Learned estimates of DFT results for materials that may not exist:

With ML-r²SCAN, we obtain for AlNiCu (Pnma) a volume-normalized absorption cross section of a small nanosphere in water (400–700 nm) of 22.0 μm²/μm³.
With ML-r²SCAN, we obtain for Lu3Al2 (P42/mnm) a ρλ product along the best axis of 34.0 ×10⁻¹⁶ Ω m².
With ML-r²SCAN, we obtain for rhombohedral BaCaSr17 (R3m) a largest principal plasma frequency of 1.94 eV.
Calculations on a Ti_Ta center in orthorhombic Ta2Ni3S8 (Pbam) (in the growth that favours it most) with ML-r2SCAN with HSE06 band edges (remark: further charges may be stable) yield a defect formation energy of the 0 charge state for E_F at the valence band edge of 0.89 eV.
Calculations on tetragonal La2ScGa2 (P4/mbm) with ML-r²SCAN yield a reflectance at 450 nm of 49.8 %.
Calculations on O12H8IN3 (P-1) with ML-r2SCAN+rVV10 yield a predicted direct band gap of 3.62 eV.
Calculations on hexagonal ordered InSb0.6As0.4 (P-6m2) with ML-r²SCAN yield a bare intraband plasma frequency ħω_p of 1.31 eV.
Calculations on orthorhombic KLaCdSe3 (Cmcm) with ML-r2SCAN + SOC yield a conduction-band spin splitting Δ_c of 0.0 meV.